Neural-network predictions for possibly hypothetical materials.

Calculations on 1L-WSi2N4 on a Ru(10-10) electrode with ML-r²SCAN+rVV10 yield a rigid work of separation of 0.6 J m⁻².
Calculations on InAs0.75P0.25/GaSb on InP(001) with ML-HSE06 + SOC (remark: this method failed a lab check) yield an electron barrier from the first layer into the second layer of 0.9 eV.
With ML-r²SCAN+rVV10, we obtain for melt-quenched amorphous Co63Si16N3H18 (2.250 g/cc) (remark: a learned potential made the glass) an energy of formation of 0.1 eV atom⁻¹.
Calculations on the (10-10) surface of ZnPtIrO6 (P-31c) with ML-r2SCAN yield a VBM depth below vacuum of 6.4 eV.
Calculations on Si0.75Ge0.25/Si0.625Ge0.375 on Si(110) with ML-HSE06 + SOC (remark: this method failed a lab check) yield an electron barrier from the first layer into the second layer of 0.0 eV.
Calculations on the MgAu2Zn(111) surface (Fm-3m) with ML-r²SCAN+rVV10 yield an E_surf of 1.3 J m⁻².
Calculations on the Ca3AgAl3(11-1) surface (C2/m) with ML-RPBE yield an O adsorption energy (RPBE) of -2.2 eV.
Calculations on the β-Al0.25In0.5Ga1.25O3/β-AlGa0.5In0.5O3 interface, (−201) orientation, at the in-plane lattice constant of β-Al0.75Ga1.25O3 with an ML model of a dielectric-dependent hybrid + SOC (remark: this method failed a lab check) yield a hole barrier from the first layer into the second layer of 0.2 eV.
With ML-PBEsol, we obtain for Ti8CrTe8Mo7 (P4/nmm) a ΔE_f of -0.4 eV atom⁻¹.
Calculations on interstitial O in SeI2O6 (C2/c) with ML-DD-RSH-CAM (remark: further charges may be stable) yield a (+/0) CTL above the VBM of 1.5 eV.
Calculations on the Ga0.5In0.5P/Ga0.75In0.25As interface, (001) orientation, at the in-plane lattice constant of GaAs0.5Sb0.5 with ML-HSE06 + SOC (remark: this method failed a lab check) yield a hole barrier from the first layer into the second layer of -0.3 eV.
Calculations on Cr incorporated on the In sublattice in Ga3InP4 (I-42m) with ML-HSE06 (remark: further charges may be stable) yield a (0/-) CTL above the VBM of 0.9 eV.
With ML-r2SCAN, we obtain for the BaMn3S4(021) surface (Pma2) a VBM depth below vacuum of 4.7 eV.
With ML-HSEsol, we obtain for CaCd23Cu6Se30 (P1) an estimated band gap of 0.2 eV.
Calculations on CoSe in bilayer form with ML-r²SCAN+rVV10 (remark: this method failed a lab check) yield a work of adhesion (W_ad) of 0.38 J m⁻².
Calculations on YScS2Br2 (Pmm2) with ML-r²SCAN+rVV10 yield a ΔE_f of -2.2 eV atom⁻¹.
With ML-r2SCAN, we obtain for a neutral In vacancy in Zr5In4 (P63/mcm) (In-rich) a formation energy of 2.3 eV.
Calculations on melt-quenched amorphous Si5P46Se49 with ML-r²SCAN+D3 (remark: a learned potential made the glass) yield an estimated bandgap energy with band tails omitted of 1.8 eV.
Calculations on the interchange of one Nb atom and one Ta atom in Na4TaNb3O12 (R3) (charge: 0) with ML-r2SCAN yield a site-exchange energy for two neighboring atoms of 0.0 eV.
With ML-HSE06, we obtain for Sc8O3N5 (R-3m) an estimated band gap of 0.0 eV.
With ML-rev-vdW-DF2, we obtain for Tl6Ag4Pb6S10O9 (P-1) an estimated band gap of 0.1 eV.
With an ML model of the study of a defect (r²SCAN+rVV10, against HSE06's band edges), we obtain for a H interstitial defect in KCuTiSe2S (P2_1/m) (remark: further charges may be stable) a defect formation energy at mid-gap under the most favorable growth conditions of 1.3 eV.
With ML-HSE06 + SOC, we obtain for Zn0.75Cd0.25S0.8125Se0.1875/ZnS0.625Se0.375 on GaAs(001) (remark: this method failed a lab check) a hole barrier from the first layer into the second layer of -0.2 eV.
Calculations on melt-quenched amorphous 96La2O3·4Y2O3 with ML-r²SCAN+rVV10 (remark: a learned potential made the glass) yield a dens. of 6.2 g/cm³.